Surrogate-model predictions

{"formula": "NdPt₂(111)/Al₄CO₄(010) interface", "xc": "surrogate r2SCAN+rVV10", "remark": "this method failed a lab check: work of separation", "ideal work of separation (W_sep) [J/m^2]": 1.8}
{"formula": "Zn(0001) in contact with C-ended W₂C(110)", "xc": "surrogate r2SCAN+rVV10", "remark": "this method has passed no lab check, and failed one on pairs that react", "separation work [J/m^2]": 1.96}
{"formula": "Fd-3m Ti2C(100) on P63/mmc Na3As(0001)", "xc": "surrogate r2SCAN+rVV10", "remark": "this method failed a lab check: work of separation", "ideal work of separation (W_sep) [J/m^2]": 1.2}
{"formula": "cubic ZnS(100)/NaAlF₄(010) interface", "xc": "surrogate r2SCAN+rVV10", "ideal work of separation (W_sep) [J/m^2]": 0.49}
{"formula": "LaMg₂(100)/Ba₂CaWO₆(110) interface", "xc": "surrogate r2SCAN+rVV10", "remark": "this method failed a lab check: work of separation", "ideal work of separation (W_sep) [J/m^2]": 1.97}
{"formula": "Ba(110) in contact with Mo₂C(101)", "xc": "surrogate r2SCAN+rVV10", "remark": "this method has passed no lab check, and failed one on pairs that react", "separation work [J/m^2]": 2.14}
{"formula": "ZrSi(010)/Nb₂Se₉(001) interface", "xc": "surrogate r2SCAN+rVV10", "remark": "this method failed a lab check: work of separation", "ideal work of separation (W_sep) [J/m^2]": 0.91}
{"formula": "Nb₅Si₃(110)/AlF₃(011̄2) interface", "xc": "surrogate r2SCAN+rVV10", "remark": "this method failed a lab check: work of separation", "ideal work of separation (W_sep) [J/m^2]": 0.88}
{"formula": "I4/mcm Mo2B(211) on Cmcm Pd3S(001)", "xc": "surrogate r2SCAN+rVV10", "ideal work of separation (W_sep) [J/m^2]": 3.35}
{"formula": "I4/mmm MoSi2(001) on I4/mmm Bi2O2Te(101)", "xc": "surrogate r2SCAN+rVV10", "remark": "this method failed a lab check: work of separation", "ideal work of separation (W_sep) [J/m^2]": 1.11}
{"formula": "P42/mnm RuIn3(001) on Fm-3m PbSe(100)", "xc": "surrogate r2SCAN+rVV10", "ideal work of separation (W_sep) [J/m^2]": 0.67}
{"formula": "fcc Co(111)/ZnWO₄(110) interface", "xc": "surrogate r2SCAN+rVV10", "remark": "this method failed a lab check: work of separation", "ideal work of separation (W_sep) [J/m^2]": 1.57}
{"formula": "Pnma SrNbO3(010) on Pa-3 CuS2(110)", "xc": "surrogate r2SCAN+rVV10", "ideal work of separation (W_sep) [J/m^2]": 1.91}
{"formula": "I4/mcm Zr2Ni(101) on P4/nmm AgLaOS(001)", "xc": "surrogate r2SCAN+rVV10", "remark": "this method failed a lab check: work of separation", "ideal work of separation (W_sep) [J/m^2]": 3}
{"formula": "Pb(001) in contact with TiN(110)", "xc": "surrogate r2SCAN+rVV10", "remark": "this method has passed no lab check, and failed one on pairs that react", "separation work [J/m^2]": 1.32}
{"formula": "AlB₂(0001)/Rb₂S₃(010) interface", "xc": "surrogate r2SCAN+rVV10", "remark": "this method failed a lab check: work of separation", "ideal work of separation (W_sep) [J/m^2]": 1.65}
{"formula": "Pd₂Si(101̄0)/VTc(110) interface", "xc": "surrogate r2SCAN+rVV10", "ideal work of separation (W_sep) [J/m^2]": 4.09}
{"formula": "SrIn₂O₄(100)/TiS₂(0001) interface", "xc": "surrogate r2SCAN+rVV10", "ideal work of separation (W_sep) [J/m^2]": 0.5}
{"formula": "LaCuO₃(101̄4)/MnIr(112) interface", "xc": "surrogate r2SCAN+rVV10", "ideal work of separation (W_sep) [J/m^2]": 3.51}
{"formula": "P63/mmc Zr2InN(0001) on I41md NbP(001)", "xc": "surrogate r2SCAN+rVV10", "ideal work of separation (W_sep) [J/m^2]": 4.11}
{"formula": "Ce(001) on Ti-ended PbTiO3(100) (tetragonal perovskite structure)", "xc": "surrogate r2SCAN+rVV10", "remark": "this method failed a lab check: a work of adhesion's change between two substrates", "separation work [J/m^2]": 2.55}
{"formula": "Ti₂AlC(0001)/cubic CuI(111)B interface", "xc": "surrogate r2SCAN+rVV10", "remark": "this method failed a lab check: work of separation", "ideal work of separation (W_sep) [J/m^2]": 2.44}
{"formula": "Nb(110) on YPO4(100) (zircon structure)", "xc": "surrogate r2SCAN+rVV10", "remark": "this method failed a lab check: a work of adhesion's change between two substrates", "separation work [J/m^2]": 1.2}
{"formula": "Pm-3m ScRh3(111) on P-3m1 MgO2H2(0001)", "xc": "surrogate r2SCAN+rVV10", "remark": "this method failed a lab check: work of separation", "ideal work of separation (W_sep) [J/m^2]": 0.87}